Learned estimates of DFT results for possibly hypothetical materials:

ML ZrNCl on a NiTe2 electrode was studied in ML-r²SCAN+rVV10 with HSE06 band edges (remark: this method failed a lab check), where its Ec − EF at the interface equals 0.25 eV.